Formula, Space group, Case, Method, Remark, Result
SbScSe₃, "R3m, #160", "manganese dopant on an antimony site, growth conditions most conducive to defect formation", ML-r2SCAN+rVV10 with HSE06 band edges, further charges may be stable, E_form (E_F at midgap) -0.63 eV
Mg2SiO4, Fd-3m, "N on O's site, in the growth that favours it most", ML-r2SCAN with HSE06 band edges, further charges may be stable, E_form (E_F at midgap) 3.05 eV
HgMg₃Se₄, "P4̄3m, #215", "oxygen dopant on a selenium site, growth conditions most conducive to defect formation", ML-r2SCAN+rVV10 with HSE06 band edges, further charges may be stable, E_form (E_F at midgap) 1.60 eV
ScAsO4, I41/amd, "interstitial Ni, in the growth that favours it most", ML-r2SCAN with HSE06 band edges, further charges may be stable, E_form (E_F at midgap) 2.28 eV
Cd₂MgO₃, "Imm2, #44", "gold dopant on a magnesium site, growth conditions most conducive to defect formation", ML-r2SCAN with HSE06 band edges, further charges may be stable, E_form (E_F at midgap) 2.06 eV
SnGeO4, Cmmm, Pd on Ge's site, "an ML model of the study of a defect (r2SCAN, against HSE06's band edges)", further charges may be stable, "defect formation energy for a midgap Fermi level, minimized over the allowed atomic chemical potentials 0.70 eV"
Bi₂Mn₂S₅, "P3̄m1, #164", "missing sulfur atom, growth conditions most conducive to defect formation", ML-r2SCAN+rVV10 with HSE06 band edges, further charges may be stable, E_form (E_F at midgap) 0.83 eV
GaIn₃O₆, "Ia3̄, #206", phosphorus in an interstitial position, "an ML model of the study of a defect (r2SCAN, against HSE06's band edges)", further charges may be stable, "defect formation energy for a midgap Fermi level, minimized over the allowed atomic chemical potentials 0.05 eV"
Al7GaO12, C2/c, "Ga vacancy, in the growth that favours it most", ML-r2SCAN with HSE06 band edges, further charges may be stable, E_form (E_F at midgap) 3.29 eV
RbS₆TaU, "P312, #149", "missing tantalum atom, growth conditions most conducive to defect formation", ML-r2SCAN+rVV10 with HSE06 band edges, further charges may be stable, E_form (E_F at midgap) 2.28 eV
BaCa₁₂Dy₂Ge₃Se₁₉, "I4, #79", "fluorine dopant on a selenium site, growth conditions most conducive to defect formation", ML-r2SCAN+rVV10 with HSE06 band edges, further charges may be stable, E_form (E_F at midgap) 1.23 eV
Ba₄IrO₇, "C2, #5", "palladium dopant on an iridium site, growth conditions most conducive to defect formation", ML-r2SCAN with HSE06 band edges, further charges may be stable, E_form (E_F at midgap) 0.96 eV
Ba3Ca2Si2N6, C2/c, "Se on N's site, in the growth that favours it most", ML-r2SCAN with HSE06 band edges, further charges may be stable, E_form (E_F at midgap) 2.64 eV
C₂LiO₂, "C2/m, #12", "chlorine dopant on an oxygen site, growth conditions most conducive to defect formation", ML-r2SCAN with HSE06 band edges, further charges may be stable, E_form (E_F at midgap) 2.26 eV
GeO₃Zn, "R3c, #161", hydrogen in an interstitial position, "an ML model of the study of a defect (r2SCAN, against HSE06's band edges)", further charges may be stable, "defect formation energy for a midgap Fermi level, minimized over the allowed atomic chemical potentials 0.24 eV"
AsMg₂P₃Si₂, "C2, #5", "hydrogen in an interstitial position, growth conditions most conducive to defect formation", ML-r2SCAN with HSE06 band edges, further charges may be stable, E_form (E_F at midgap) 1.37 eV
B₆CLi, "Amm2, #38", phosphorus in an interstitial position, "an ML model of the study of a defect (r2SCAN+rVV10, against HSE06's band edges)", further charges may be stable, "defect formation energy for a midgap Fermi level, minimized over the allowed atomic chemical potentials 6.20 eV"
AgCd₂InS₄, "I4̄2m, #121", "fluorine dopant on a sulfur site, growth conditions most conducive to defect formation", ML-r2SCAN+rVV10 with HSE06 band edges, further charges may be stable, E_form (E_F at midgap) 1.05 eV
GeSi2O6, C2/c, "C on O's site, in the growth that favours it most", ML-r2SCAN with HSE06 band edges, further charges may be stable, E_form (E_F at midgap) 4.69 eV
Ba₆F₃NP₂, "C2/m, #12", "missing fluorine atom, growth conditions most conducive to defect formation", ML-r2SCAN with HSE06 band edges, further charges may be stable, E_form (E_F at midgap) 0.12 eV
AlCuS₄Zn₂, "I4̄2m, #121", "fluorine dopant on a sulfur site, growth conditions most conducive to defect formation", ML-r2SCAN with HSE06 band edges, further charges may be stable, E_form (E_F at midgap) 2.07 eV
Al2Si2O7, Fd-3m, As on Si's site, "an ML model of the study of a defect (r2SCAN, against HSE06's band edges, with one trapped carrier's self-interaction removed)", further charges may be stable, "defect formation energy for a midgap Fermi level, minimized over the allowed atomic chemical potentials 2.37 eV"
In2AsP, P-4m2, interstitial Si, "an ML model of the study of a defect (r2SCAN, against HSE06's band edges)", further charges may be stable, "defect formation energy for a midgap Fermi level, minimized over the allowed atomic chemical potentials 2.68 eV"
BaB2Se4, Cccm, "K on Ba's site, in the growth that favours it most", ML-r2SCAN+rVV10 with HSE06 band edges, further charges may be stable, E_form (E_F at midgap) -0.07 eV
As₈Ba₅, "C2/m, #12", "oxygen dopant on an arsenic site, growth conditions most conducive to defect formation", ML-r2SCAN+rVV10 with HSE06 band edges, further charges may be stable, E_form (E_F at midgap) 1.42 eV
AgLiSe₃Zr, "P2₁/m, #11", "promethium dopant on a silver site, growth conditions most conducive to defect formation", ML-r2SCAN+rVV10 with HSE06 band edges, further charges may be stable, E_form (E_F at midgap) 2.54 eV
La₂MgO₂Se₂, "P4̄m2, #115", silicon dopant on a selenium site, "an ML model of the study of a defect (r2SCAN, against HSE06's band edges)", further charges may be stable, "defect formation energy for a midgap Fermi level, minimized over the allowed atomic chemical potentials 2.48 eV"
NaInTeSe, Cc, "Te on Se's site, in the growth that favours it most", ML-r2SCAN+rVV10 with HSE06 band edges, further charges may be stable, E_form (E_F at midgap) -0.01 eV
In₂SeSi, "I4̄2d, #122", "silicon-on-selenium antisite defect, growth conditions most conducive to defect formation", ML-r2SCAN with HSE06 band edges, further charges may be stable, E_form (E_F at midgap) 1.38 eV
GeP₂Zn, "I4̄2d, #122", "missing phosphorus atom, growth conditions most conducive to defect formation", ML-r2SCAN with HSE06 band edges, further charges may be stable, E_form (E_F at midgap) 1.75 eV
AlInRb₂Te₄, "I4̄, #82", "missing aluminum atom, growth conditions most conducive to defect formation", ML-r2SCAN+rVV10 with HSE06 band edges, further charges may be stable, E_form (E_F at midgap) 1.36 eV
O₁₅Sn₅Ti₄Zr, "Cmm2, #35", "vanadium dopant on a titanium site, growth conditions most conducive to defect formation", ML-r2SCAN with HSE06 band edges, further charges may be stable, E_form (E_F at midgap) 0.11 eV